Rough figures, taken from calculations and perturbed at random.

The approximate DFT-r2SCAN number for the binding energy (positive if they attract) (Al_Ga(0) + v_Ga(0) → Al_Ga–v_Ga(0)) of aluminum incorporated on the gallium sublattice paired with a vacant gallium site in wurtzite GaN is about -0.07 eV.
We consider carbon incorporated on the oxygen sublattice paired with titanium incorporated on the aluminum sublattice in α-Al2O3, for which the approximate DFT-r2SCAN binding energy (positive if they attract) (C_O(-2) + Ti_Al(0) → C_O–Ti_Al(-2)) is about 0.7 eV.
Within approximate PBE0, the binding energy (positive if they attract) (Si_Ga(+1) + F_i(-1) → Si_Ga–F_i(0)) for silicon incorporated on the gallium sublattice paired with a fluorine interstitial defect in Ga1 In1 O4 Zn1 (P2/m, ordered alloy) (remark: Si_Ga–F_i(0) can rearrange into a lower defect; Si_Ga–F_i can rearrange into a lower defect; F_i can rearrange into a lower defect) comes to 0.72 eV.
Our approximate DFT-HSE06 estimate of the binding energy (positive if they attract) (Si_Ga(+1) + N_i(-1) → Si_Ga–N_i(0)) for silicon incorporated on the gallium sublattice paired with interstitial nitrogen in wurtzite GaN (P6_3mc) is about 1.1 eV.
For yttrium incorporated on the calcium sublattice paired with interstitial fluorine in Ca1 F2 (Fm-3m) (remark: the host may rearrange around F_i(+1)), the approximate DFT-HSE06 binding energy (positive if they attract) (Fermi level at the host's own trapped hole's level) is about -0.69 eV.
The short answer is that the approximate DFT-HSE06 binding energy (positive if they attract) (Fermi level at the valence band's top) for oxygen incorporated on the sulfur sublattice paired with oxygen incorporated on the sulfur sublattice in 2H-MoS2 (P6_3/mmc) is about 0.00 eV.
Estimated binding energy (positive if they attract) (Fermi level at the valence band's top) for La on Zr's site next to P on Si's site in ZrSiO4 (I41/amd) (approximate DFT-HSE06): 0.0 eV.
The short answer is that the approximate DFT-HSE06 binding energy (positive if they attract) (N_Se(-1) + v_Se(0) → N_Se–v_Se(-1)) for nitrogen incorporated on the selenium sublattice paired with a vacant selenium site in 2H-WSe2 is about -0.23 eV.
For carbon incorporated on the oxygen sublattice paired with a vacant oxygen site in Hf1 O4 Zr1 (Pc, ordered alloy), the binding energy (positive if they attract) (C_O(-2) + v_O(0) → C_O–v_O(-2)) at the approximate PBE0 level of theory is 0.4 eV.
With approximate DFT-HSE06, the binding energy (positive if they attract) (Fermi level at the host's own trapped hole's level) for lanthanum incorporated on the strontium sublattice paired with lanthanum incorporated on the strontium sublattice in tetragonal SrTiO3 (I4/mcm) (remark: sensitive to the host's soft mode; the perfect host can distort, which the reference lacks) is 0.00 eV.
The predicted binding energy (positive if they attract) (Zr_Sc(-1) + Zr_Sc(-1) → Zr_Sc–Zr_Sc(-2)) for zirconium incorporated on the scandium sublattice paired with zirconium incorporated on the scandium sublattice in cubic Sc2O3, using approximate DFT-r2SCAN, is about 0.0 eV.
This section concerns carbon incorporated on the nitrogen sublattice paired with magnesium incorporated on the aluminum sublattice in wurtzite AlN (remark: C_N–Mg_Al(+5) can rearrange into a lower defect; C_N–Mg_Al(+5) may not be converged; C_N(+5) may not be converged), whose binding energy (positive if they attract) (Fermi level at the valence band's top) in approximate DFT-HSE06 is about 2.50 eV.
What does approximate DFT-r2SCAN give for the binding energy (positive if they attract) (Ag_Zn(-1) + F_O(+1) → Ag_Zn–F_O(0)) of silver incorporated on the zinc sublattice paired with fluorine incorporated on the oxygen sublattice in wurtzite ZnO? 0.6 eV.
The entry for Mg on Hf's site next to Ta on Hf's site in HfO2 (Pca21) (remark: the host may rearrange around Mg_Hf–Ta_Hf(+2); a lower state of Mg_Hf–Ta_Hf(+2) may be missing; the host may rearrange around Mg_Hf(+1)) records the approximate DFT-HSE06 binding energy (positive if they attract) (Fermi level at the host's own trapped hole's level) as about 0.7 eV.
Note that the approximate DFT-HSE06 binding energy (positive if they attract) (Fermi level at the valence band's top) for tungsten incorporated on the indium sublattice paired with a fluorine interstitial defect in Ga1 In1 O4 Zn1 (P2/m, ordered alloy) (remark: W_In(+3) may not be converged; F_i can rearrange into a lower defect) is about -0.16 eV.
